Crystal, Symmetry, Theory, Remark, Result
MgFe3F9, P21/m, ML-r2SCAN+U, -, hole DOS mass m_dh 28 m0
monoclinic Ag₃InB₂O₆, P2₁/c, ML-r2SCAN shifted to the HSE06 gap, -, direct optical absorption onset E_onset at 10 μm⁻¹ 4.7 eV
orthorhombic Pt₂Sr₃Si₂, Immm, ML-DFT-r2SCAN, -, imaginary part of the interband dielectric function at 2 eV 11
tetragonal Fe₂CaBa₂O₆, I4/mmm, ML-r2SCAN+U and HSE06, -, frequency of the most intense IR-active phonon 278 cm⁻¹
amorphous Fe₅₉B₃₀Ti₁₁, -, ML-DFT-r2SCAN, a learned potential made the glass, average CN 12
rhombohedral LaTe₂Ga₉, R3̄m, ML-DFT-r2SCAN, -, elastic constant C12 42 GPa
PdAu4Zn3, I4/mmm, ML-DFT-r2SCAN, -, imaginary part of the interband dielectric function at 0.5 eV 87
trigonal NbInTe₂, P3̄m1, ML-r2SCAN+rVV10, -, ρ 7.0 g/cc